Predictions of a model fitted to DFT for real and hypothetical materials (not first-principles results):

- a-Zr0.7Ge0.3O2–Ge interface: ML-r2SCAN with hybrid band edges (remark: a learned potential made the glass; this method failed a lab check) electron tunneling barrier 2.17 eV
- a-Ti0.9Zr0.1O2–4H-SiC interface: ML-r2SCAN with hybrid band edges (remark: a learned potential made the glass; this method failed a lab check) electron tunneling barrier -0.40 eV
- amorphous Al0.9Be0.1O1.45 on GaN: ML-r2SCAN with hybrid band edges (remark: a learned potential made the glass; this method failed a lab check) electron tunneling barrier 2.63 eV
- a-LaTaO4–1L-MoS2 interface: ML-r2SCAN with hybrid band edges (remark: a learned potential made the glass; this method failed a lab check) electron tunneling barrier 2.74 eV
- a-In0.5La0.5O1.29N0.14–4H-SiC interface: ML-r2SCAN with hybrid band edges (remark: a learned potential made the glass; this method failed a lab check) electron tunneling barrier -1.26 eV
- a-Hf0.6Mg0.4O1.6–Ge interface: ML-r2SCAN with hybrid band edges (remark: a learned potential made the glass; this method failed a lab check) electron tunneling barrier 2.86 eV
- a-Y0.8Sr0.2O1.4–GaP interface: ML-r2SCAN with hybrid band edges (remark: a learned potential made the glass; this method failed a lab check) electron tunneling barrier 1.02 eV
- amorphous Be0.8Ti0.2O1.03Sr0.11 on GaN: ML-r2SCAN with hybrid band edges (remark: a learned potential made the glass; this method failed a lab check) electron tunneling barrier 1.72 eV
- a-Gd2Ge2O7–1L-MoTe2 interface: ML-r2SCAN with hybrid band edges (remark: a learned potential made the glass; this method failed a lab check) electron tunneling barrier 1.30 eV
- amorphous Hf0.8Si0.2O2 on SiGe: ML-r2SCAN with hybrid band edges (remark: a learned potential made the glass; this method failed a lab check) electron tunneling barrier 2.24 eV
- a-Lu0.9Al0.1O1.09N0.27–GaN interface: ML-r2SCAN with hybrid band edges (remark: a learned potential made the glass; this method failed a lab check) electron tunneling barrier 1.12 eV
- amorphous Nd0.6Zr0.4O1.7 on GaN: ML-r2SCAN with hybrid band edges (remark: a learned potential made the glass; this method failed a lab check; 4f levels left out) electron tunneling barrier 1.56 eV
- a-Ho0.9Ge0.1O1.55–GaN interface: ML-r2SCAN with hybrid band edges (remark: a learned potential made the glass; this method failed a lab check; 4f levels left out) electron tunneling barrier 1.36 eV
- a-Ge0.6Hf0.4O1.22N0.52–GaN interface: ML-r2SCAN with hybrid band edges (remark: a learned potential made the glass; this method failed a lab check) electron tunneling barrier 1.13 eV
- a-Tm0.8Y0.2O1.5–4H-SiC interface: ML-r2SCAN with hybrid band edges (remark: a learned potential made the glass; this method failed a lab check; 4f levels left out) electron tunneling barrier -0.06 eV
- a-Ho0.7Hf0.3O1.65–1L-WSe2 interface: ML-r2SCAN with hybrid band edges (remark: a learned potential made the glass; this method failed a lab check; 4f levels left out) electron tunneling barrier 2.49 eV
- a-Ga0.8Ta0.2O1.7–GaN interface: ML-r2SCAN with hybrid band edges (remark: a learned potential made the glass; this method failed a lab check) electron tunneling barrier 0.98 eV
- a-B0.7Ge0.3O1.41N0.16–4H-SiC interface: ML-r2SCAN with hybrid band edges (remark: a learned potential made the glass; this method failed a lab check) electron tunneling barrier 2.18 eV
- amorphous Ba0.7Dy0.3O1.15 on GaN: ML-r2SCAN with hybrid band edges (remark: a learned potential made the glass; this method failed a lab check; 4f levels left out) electron tunneling barrier 1.01 eV
- a-Mg0.8Sc0.2O0.94N0.1–4H-SiC interface: ML-r2SCAN with hybrid band edges (remark: a learned potential made the glass; this method failed a lab check) electron tunneling barrier -0.20 eV
- a-Al0.6Sr0.4O1.3–Ge interface: ML-r2SCAN with hybrid band edges (remark: a learned potential made the glass; this method failed a lab check) electron tunneling barrier 2.69 eV
- amorphous Lu0.7Hf0.3O1.41P0.16 on GaN: ML-r2SCAN with hybrid band edges (remark: a learned potential made the glass; this method failed a lab check) electron tunneling barrier 1.63 eV
- a-Sr0.6B0.4O0.73N0.31–4H-SiC interface: ML-r2SCAN with hybrid band edges (remark: a learned potential made the glass; this method failed a lab check) electron tunneling barrier -0.05 eV
- a-Hf0.8As0.2O2.1–Si interface: ML-r2SCAN with hybrid band edges (remark: a learned potential made the glass; this method failed a lab check) electron tunneling barrier 1.45 eV